# Machine-learning estimates for materials that may not exist (not first-principles results)

We ran ML-r2SCAN+rVV10 with HSE06 band edges on Al(001) in contact with Zr-terminated orthorhombic perovskite-type CaZrO3(010) and found that its n-type Schottky barrier height is 1.5 eV. We ran ML-r2SCAN+rVV10 with HSE06 band edges on Rh(001) in contact with ZrO2(100) (polar orthorhombic hafnia type) and found that its n-type Schottky barrier height is 2.0 eV.